compound & symmetry & case & theory & ionization potential [eV] \\
\hline
(100) Au2 S2 Se1 Si1 surface & #57 & - & ML-r2SCAN+rVV10 & 5.8 \\
(11-20) La6 O30 W7 surface & #148 & - & ML-r2SCAN+U+rVV10 & 7.0 \\
(130) B12 Be1 H12 surface & #15 & - & ML-DFT-r2SCAN & 7.6 \\
(20-1) Cs2 S1 Si1 Te2 surface & #12 & - & ML-r2SCAN+rVV10 & 4.2 \\
(001) La3 Rb3 Se2 Te4 surface & #12 & - & ML-DFT-r2SCAN & 2.4 \\
(10-13) Al1 Sb1 Te3 surface & #164 & - & ML-r2SCAN+rVV10 & 5.0 \\
(110) As6 Cs1 Na1 Si5 Sn1 surface & #11 & - & ML-DFT-r2SCAN & 4.1 \\
(010) Li2 Sn1 Sr1 Te4 surface & #23 & - & ML-DFT-r2SCAN & 5.7 \\
La3NiGaS7 & P63 & (10-10) surface & ML-r2SCAN+rVV10 & 5.6 \\
(001) Li3 S4 Ta1 surface & #121 & - & ML-r2SCAN+rVV10 & 6.5 \\
(111) Cs2 O7 Zn6 surface & #40 & - & ML-DFT-r2SCAN & 3.9 \\
(21-31) Cs2 In2 O7 Sc2 surface & #162 & - & ML-DFT-r2SCAN & 4.2 \\
(111) Ag1 As2 Na1 Pb1 S5 surface & #2 & - & ML-DFT-r2SCAN & 5.2 \\
ScZn3As3 & P63mc & (10-10) surface & ML-DFT-r2SCAN & 4.7 \\
(001) Nb1 O5 V1 surface & #11 & - & ML-r2SCAN+rVV10 & 9.0 \\
Cu6SiWS8 & F-43m & (110) surface & ML-DFT-r2SCAN & 5.0 \\
(100) N1 O6 Ta3 surface & #205 & - & ML-DFT-r2SCAN & 7.2 \\
K3RbB4Xe8F16 & P1 & (01-1) surface & ML-r2SCAN+rVV10 & 6.7 \\
Sr2MoNbO3N3 & Pm & (010) surface & ML-DFT-r2SCAN & 5.0 \\
(11-20) Cd1 Mg1 O1 Se1 surface & #156 & - & ML-r2SCAN+rVV10 & 5.7 \\
Ca2LuReO4(PO4)2 & I41/amd & (100) surface & ML-DFT-r2SCAN & 7.2 \\
(101) Bi1 Mg1 O5 Ta1 surface & #61 & - & ML-DFT-r2SCAN & 5.7 \\
(001) Ba2 Cl1 In1 O3 surface & #129 & - & ML-DFT-r2SCAN & 5.8 \\
(101) zirconium(IV) carbonate surface & #43 & - & ML-DFT-r2SCAN & 7.8 \\